crystal & functional & remark & energy of formation [eV/atom] \\
\hline
a-Mg–Si–Ta–O–N (19.1 at.% Mg, 16.7 at.% Si, 4 at.% Ta, 55.3 at.% O and 4.8 at.% N) & ML-DFT-r2SCAN & a learned potential made the glass & -2.77 \\